Surrogate-model predictions

formula, method, remark, work of separation [J/m²]
orthorhombic Cu3Ge(001)/hexagonal LaCu2(10-11), ML-estimated r2SCAN+rVV10, -, 2.4
cubic SrMg(111)/cubic ZnSe(110), ML-estimated r2SCAN+rVV10, this method failed a lab check: work of separation, 1.23
hexagonal Sc5Si3(10-10)/hexagonal MoP(10-10), ML-estimated r2SCAN+rVV10, -, 3.36
tetragonal FePt(001)/hexagonal Ti(10-11), ML-estimated r2SCAN+rVV10, -, 6.22
orthorhombic SrRuO3(010)/orthorhombic HfSi(001), ML-estimated r2SCAN+rVV10, -, 3.19
cubic Pd3Sn(100)/tetragonal CuAl2(101), ML-estimated r2SCAN+rVV10, -, 3.94
tetragonal Nb5Se4(100)/rhombohedral Sb2TeSe2(0001), ML-estimated r2SCAN+rVV10, this method failed a lab check: work of separation, 0.2
tetragonal HfO2(001)/tetragonal BaCu2O2(001), ML-estimated r2SCAN+rVV10, -, 0.98
R-3m Bi(0001) on Im-3m V(100), ML-estimated r2SCAN+rVV10, -, 1.93
cubic Rh2P(100)/monoclinic HfSe3(001), ML-estimated r2SCAN+rVV10, this method failed a lab check: work of separation, 1.96
R-3 BaSnF6(11-20) on R-3m Sb2Te3(0001), ML-estimated r2SCAN+rVV10, -, 0.24
Cmcm HfSi2(021) on P63/mmc MnAs(10-11), ML-estimated r2SCAN+rVV10, -, 1.94